A fitted model's guesses for materials that may not exist (not simulated directly).

| Compound | Space group | System | Theory | Remark | Result |
|---|---|---|---|---|---|
| BaY4Si5O17 | P21/m | Zr_{Y} | ML-r²SCAN with HSE06 band edges | further charges may be stable | transition level ε(+1/0) measured from the VBM 5.4 eV |
| crystalline Sc3Hf on a HfSiO4 substrate | - | - | ML-r2SCAN | a learned potential made the glass | unrelaxed Wad 3.8 J/m2 |
| AgMg2GaS4 | Pmn21 | (110) facet | ML-r²SCAN+rVV10 | - | valence band maximum below the vacuum level 6.2 eV |
| Se0.57Si0.18Ga0.17Ge0.08 glass | - | - | ML-HSE06 | a learned potential made the glass | predicted Eg excluding tail states 2.5 eV |
| Te0.72Se0.25Ge0.03 glass | - | - | ML-r²SCAN with HSE06's shift | a learned potential made the glass; this method failed a lab check | predicted Tauc gap 0.6 eV |
| β-AlGaO3/β-Al1.5Ga0.5O3 on β-Al0.25Ga1.75O3(001) | - | - | an ML model of a dielectric-dependent hybrid with spin–orbit coupling | this method failed a lab check | conduction band offset (β-Al1.5Ga0.5O3 relative to β-AlGaO3) 0.4 eV |
| Ga0.0625In0.9375P/ZnTe0.625Se0.375, coherently strained to (001)-oriented GaAs | - | - | ML-HSE06 with spin–orbit coupling | this method failed a lab check | valence band offset (In0.9375Ga0.0625P relative to ZnSe0.375Te0.625) -0.3 eV |
| Te0.74Ti0.13Zr0.13 glass | - | - | ML-r²SCAN with HSE06's shift | a learned potential made the glass; this method failed a lab check | predicted Tauc gap 1.0 eV |